Calculated results with some random noise added

{"compound": "cubic Sc2O3", "system": "O monovacancy as a nearest neighbour of a single Al atom replacing Sc", "method": "approximate HSE06", "neutral binding energy [eV]": 0.02}
{"compound": "silicon", "system": "Al_Si-H_i pair", "method": "approximate HSE06", "pair binding energy for a Fermi level at the conduction band's bottom [eV]": 0.31}
{"compound": "BeO", "space_group": "P63mc", "system": "interstitial Hf diffusion, wurtzite, charge +4", "method": "approximate r2SCAN", "long-range migration barrier (within the (0 0 1) plane) [eV]": 1.91}
{"compound": "monoclinic HfO2", "system": "complex of a single Ba atom replacing Hf and one C atom in place of a host O atom at nearest-neighbour separation", "method": "approximate HSE06", "remark": "Ba_Hf–C_O(-2) has rearranged away from the named sites; the host may rearrange around Ba_Hf–C_O(-2)", "-2/-4 transition level relative to the CBM (downward) [eV]": 0.61}
{"compound": "crystalline InGaZnO4, with Ga and Zn ordered in rows", "system": "complex of a vacancy left by a missing O atom and the Ga vacancy at nearest-neighbour separation", "method": "approximate HSE06", "remark": "the host may rearrange around v_Ga–v_O(+2); a lower state of v_Ga–v_O(+2) may be missing; the host may rearrange around v_Ga(0); v_Ga can rearrange into a lower defect", "binding energy for E_F pinned at the valence band's top [eV]": 1.81}
{"compound": "CaF2", "space_group": "Fm-3m", "system": "La replacing a Ca atom", "method": "approximate HSE06", "remark": "the host may rearrange around La_Ca(-1); the host may rearrange around La_Ca(-2); some electrons of La_Ca(-2) may be the host's own; a lower state of La_Ca(-2) may be missing", "ε(-1/-2) measured down from the conduction band edge [eV]": 0.44}
{"compound": "HfZrO4", "space_group": "Pc", "system": "one W atom in place of a host Hf atom directly beside one H atom in an interstitial position, an ordered alloy", "method": "approximate HSE06", "remark": "some electrons of W_Hf–H_i(-3) may be the host's own", "binding energy of the complex formed via W_Hf(-2) + H_i(-1) → W_Hf–H_i(-3) [eV]": 0.6}
{"compound": "β-Si3N4", "system": "He on interstitial sites [0]", "method": "approximate r2SCAN", "migration enthalpy (along [0 0 1]) [eV]": 0.28}